# Neural-network predictions for known or invented materials (not simulated directly)

When a (11-20)-oriented surface of Lu3WO6(BO3) (space group No. 173) (from the bulk band edges) is calculated with ML-r²SCAN, the valence band maximum below the vacuum level is 6.12 eV.
When the (110) surface of Na3NbO4 (space group C2/c) (from the bulk band edges) is calculated with ML-HSE, the valence band maximum below the vacuum level is 5.67 eV.